Surrogate-model predictions

| Formula | Theory | Remark | Work of separation per unit area [J m-2] |
|---|---|---|---|
| rhombohedral CaPdF6 (01-12) on top of 1:2 ordered perovskite Ba3MgNb2O9 (0001) | ML-r²SCAN+rVV10 | - | 0.89 |
| hexagonal Ru (10-11) on top of monoclinic YTaO4 (010) | ML-r²SCAN+rVV10 | this method failed a lab check: work of separation | 1.27 |
| Im-3m Nb(100) on Fm-3m YSe(100) | ML-r²SCAN+rVV10 | - | 1.82 |
| P63/mmc Ti(0001) on Fm-3m KBr(110) | ML-r²SCAN+rVV10 | this method failed a lab check: work of separation | 0.65 |